Calculated results with some random noise added

When substitutional P on the Ge site with a single Y atom replacing Ge as its nearest neighbour in quartz-type GeO2 is calculated with approximate HSE06 (remark: the host may rearrange around P_Ge–Y_Ge(+2)), the thermodynamic +2/+1 level above the valence band is 0.35 eV.
When the La-on-Hf substitution and substitutional La on the Hf site on neighbouring sites in HfO2 (space group Pca21) is calculated with approximate HSE06, the binding energy (positive if they attract) (La_Hf(-1) + La_Hf(-1) → La_Hf–La_Hf(-2)) is 0 eV.
We ran approximate HSE06 on C on Ga's site next to C on N's site in hexagonal GaN (remark: the host may rearrange around C_Ga–C_N(+4); C_Ga–C_N(+4) may not be converged; the host may rearrange around C_Ga–C_N(+3)) and found that its ε(+4/+3) − E_V is 0.96 eV.
When Ga on Al's site next to Zr on Al's site in α-Al2O3 is calculated with approximate HSE06, the complex binding energy with E_F at the valence band's top is -0.03 eV.
We ran approximate HSE06 on N in place of one O atom beside substitutional Ca on the La sublattice in rhombohedral LaAlO3 (remark: the host may rearrange around Ca_La–N_O(0)) and found that its binding energy with pair and constituents neutral is 0.82 eV.
When the N_O-N_O complex in rutile SnO2 (space group P42/mnm) is calculated with approximate HSE06, the location of ε(+2/0) above the valence band edge is 1.95 eV.
We ran approximate HSE06 on S at an O site beside N in place of one O atom in β-Ga2O3 and found that its position of the +1/-1 level above the VBM is 2.84 eV.
When Si at a site normally held by Y and substitutional Ge on the Y site side by side in cubic Y2O3 (space group Ia-3) is calculated with approximate HSE06, the E_C − ε(+3/+2) is 5.13 eV.